## Mo2N on Ga2AsP(001)
ML-r2SCAN with HSE06 band edges results
remark: this method failed a lab check
electron barrier height: 1.09 eV

## amorphous Ge–As–Te (25 at.% Ge, 47 at.% As and 28 at.% Te)
ML-r2SCAN+rVV10 results
remark: a learned potential made the glass
formation energy E_f: 0.09 eV per atom

## amorphous In0.66Si0.26Zn0.08Ox
ML-r²SCAN results
remark: a learned potential made the glass
static relative permittivity ε_r: 12.5

## crystalline PtW on amorphous Al2O3
ML-r²SCAN results
remark: a learned potential made the glass
work of separation W_sep without relaxation: 2.37 J/m2

## K4InO5 [I4]
ML-r²SCAN results
heat of formation: -1.32 eV per atom

## TlYSiO4 [Pnma]
ML-HSE results
estimated band gap E_g: 4.33 eV

## C in Al at 900 K
ML-r²SCAN results
segregation free energy at grain boundaries (ΔF_seg): -0.45 eV

## Li4P2S6 [P-3m1], F on S's site
ML-HSE results
remark: further charges may be stable
ε(+/0) − E_v: 1.56 eV

## TaNi2Ga on 4H-SiC(000-1)
ML-r2SCAN with HSE06 band edges results
remark: this method failed a lab check
electron barrier height: 1.32 eV

## orthorhombic BiTaO4(110)/cubic Cu3NbSe4(110) stack, coincidence cell 2
ML-r2SCAN+rVV10 with HSE06 band edges results
ΔE_v (BiTaO4 relative to Cu3NbSe4): -2.41 eV

## Ca2ScAl2 [Immm]
ML-r²SCAN results
plasma frequency: 2.80 eV

## amorphous Fe–Ag–P–Te (25 at.% Fe, 20 at.% Ag, 38 at.% P and 17 at.% Te)
ML-r2SCAN+rVV10 results
remark: a learned potential made the glass
density ρ: 6.21 g/cm³

## amorphous Si50Sc50 oxide
an ML model of a learned potential results
density ρ: 2.96 g/cm³

## Hf2CS [I-4m2], (001) face
ML-r²SCAN results
E_vac − E_F: 3.41 eV

## Hf4CuAs [P4/mcc]
ML-r²SCAN results
estimated band gap E_g: 0.00 eV

## Gd4MgO9 [P2/c]
ML-HSE results
optical dielectric constant: 3.75

## Ca3Ga3Al2 [Cmcm], (010) face
ML-r²SCAN results
surface energy σ: 0.64 J/m2

## C14H14BrF3O2 [P-1]
ML-r2SCAN+rVV10 results
electron effective mass m*: 7.5 mₑ

## SnCu2B4 [Immm], neutral Cu vacancy (V_Cu), Cu-rich
ML-r²SCAN results
formation energy E_f: 0.67 eV

## hexagonal close-packed Mo, dilute Au impurity
ML-r²SCAN results
ΔH_sol (elemental solute reference): 0.94 eV

## Pt4CuGe3 [Im-3m], (321) face
an ML model of the study of adsorption in HSE06+D4 (starting from r2SCAN's structures) results
CH3 adsorption energy (HSE06+D4): 0.45 eV

## C-terminated W2C(110) covered by Ir(001)
ML-r2SCAN+rVV10 results
remark: this method failed a lab check
interfacial cleavage energy: 4.46 J/m2

## interface between amorphous Sc0.8Sr0.2O1.4 and GaN
ML-r2SCAN with hybrid band edges results
remark: a learned potential made the glass; this method failed a lab check
conduction band offset (Sc0.8Sr0.2O1.4 relative to GaN): 1.83 eV

## Ga17SbO18(AsO4)6 [P1]
ML-r2SCANh results
estimated band gap E_g: 2.70 eV